Estimates, from a fitted model

ML-estimated energy gap [eV]
Sm2NiPtO6: 2.00
PrYSe3: 1.62
Ba2HfTe2H2S3: 1.49
H2FeC3SOCl3: 2.84
RbGePS₅: 3.00
CsPbI₂.₂₁Cl₀.₇₉: 1.97
GaSb₂S₄Cl: 1.93
WSe₁.₄S₀.₆: 1.73
SnS1.82Se0.18: 1.95
LiNiBO₃: 4.08
KNa₂N: 1.07
Cd₂.₉₄I₂Mn₀.₀₆S₂: 2.62
Br₆Ge₄Te: 2.22
InGeP₃Se₄: 1.76
ClPtSi0.06Ge0.94: 1.50
Cu0.94Ag0.06GaSSe: 2.09
AgCd₀.₇₅Zn₀.₂₅AsS₃: 2.10
CaSe0.97S0.03: 4.05
H₉AlN₃Cl₃: 6.42
Cs₂ZrAg₂S₄: 2.85
Pd₀.₀₈W₀.₉₂SSe: 1.55
Sn₀.₉₁Mn₀.₀₉O₂: 3.56
Y₀.₉₅Zr₀.₀₅I₃: 3.03
Rb₂PdC₁.₈Si₀.₂: 2.55
In₂SiO₅ (P2₁/c, #14): 4.40
Sb₂Te₁.₈S₁.₂: 0.51
SiGeI6: 2.60
Cs₂AgBi₀.₀₇Sb₀.₉₃Br₆ (Fm3̄m, #225): 2.13
SrY₆Zn₃Ga₄S₁₉: 2.95
F-43m Cd0.12Mg0.88S: 4.34
Ho₀.₂₅In₀.₇₅GaCd₂O₅: 2.90
CsTlO₂: 2.31